Surrogate-model predictions

Formula, Symmetry, Case, Functional, Result
4H-SiC, P63mc, nearest-neighbor pair of a lithium interstitial and a boron atom occupying a silicon site, estimated HSE06, binding energy (positive if they attract) (Fermi level at the valence band's top) 0.99 eV
monoclinic HfO2, P21/c, Ta on Hf's site next to Ti on Hf's site, ML-estimated HSE06, charge-conserving binding energy for Ta_Hf(0) + Ti_Hf(-1) → Ta_Hf–Ti_Hf(-1) 0.12 eV